Machine-learning estimates, not calculations

ML-predicted HSE06 run on zinc-blende GaAs, nearest-neighbour pair of S occupying one As site and one N atom in an interstitial position finished: association energy for S_As(+1) + N_i(-1) → S_As–N_i(0) = 0.88 eV
surrogate HSE06 run on silicon, Br_Si substitution paired with a C atom occupying a Si site finished: binding energy (positive if they attract) (Br_Si(+2) + C_Si(0) → Br_Si–C_Si(+2)) = 0.57 eV
ML-HSE06 run on Hf0.5Zr0.5O2 in hafnia's polar orthorhombic form, with Hf and Zr in alternate (001) planes, Mg_Zr-F_i complex finished: binding energy (Fermi level at the conduction band's bottom) = 0.08 eV
surrogate HSE06 run on zinc-blende InP in F-43m, C_P-Li_In pair finished: energy released by the reaction C_P(-1) + Li_In(0) + 4 h⁺ → C_P–Li_In(+3) = 0.95 eV
ML-estimated HSE06 run on alpha-Al2O3 in R-3c, nearest-neighbor pair of Sn replacing an Al atom and Sb replacing an Al atom finished: binding energy (Fermi level at mid-gap) = -0.8 eV
surrogate HSE06 run on BN in F-43m, Al on B's site next to Se on N's site finished: charge-neutral pair binding energy = -0.51 eV
ML-predicted HSE06 run on β-Ga2O3, Hf on Ga's site next to Hf on Ga's site finished: binding energy (Fermi level at the host's own trapped hole's level) = -0.32 eV
ML-estimated HSE06 run on alpha-quartz SiO2 in P3221, complex of rhenium in place of one silicon atom and zirconium at a silicon site finished: binding energy for Re_Si(+2) + Zr_Si(0) → Re_Si–Zr_Si(+2) = 0.29 eV